SrCa₃Mg₂In₉Sn₃(041) (No. 35) was studied in ML-RPBE, where its ΔE_S (RPBE) equals -1.41 eV. Within ML-hybrid DFT (HSE06), Cs₃Y₂(NH₂)₉(112̄0) (No. 167) (from the bulk band edges) is found to have a valence band maximum below the vacuum level of 4.32 eV. Mg₄GeTe₆ (No. 9) was studied in ML-r2SCAN+rVV10, where its estimated VBM–CBM gap equals 0.91 eV. Within ML-DFT (r2SCAN), FeNi₅Ga₂ (No. 55) is found to have a shear modulus μ of 83 GPa. CdKF₄ (No. 88) was studied in ML-hybrid DFT (HSE06), where its estimated VBM–CBM gap equals 2.10 eV. Sr2YSbO6 (P21/c) was studied in ML-hybrid DFT (HSE06), where its estimated VBM–CBM gap equals 5.83 eV. Within ML-hybrid DFT (HSE06), Ga₄B₉Se₉(010) (No. 2) (from the bulk band edges) is found to have a valence band maximum below the vacuum level of 5.35 eV. Within ML-r2SCAN+rVV10, the V(110)/monolayer GaSe junction is found to have an unrelaxed work of adhesion of 3.68 J/m^2. the rhombohedral MoB2-structured MoB₂(101̄4)–Zn(0001) interface was studied in ML-r2SCAN+rVV10 (remark: this method failed a lab check), where its W_sep equals 2.09 J/m^2. R3m Sb2TeSe2(0001) on F-43m SiC(110) was studied in ML-r2SCAN+rVV10 (remark: this method failed a lab check), where its W_sep equals 0.71 J/m^2. Within ML-r2SCAN with HSE06 band edges, CuSe2 on Si(111), with segregated In (remark: this method failed a lab check) is found to have a ΦBn of 0.45 eV. Within ML-DFT (r2SCAN), amorphous Ni77Ta23 (remark: a learned potential made the glass) is found to have a dens. of 11.87 g cm⁻³.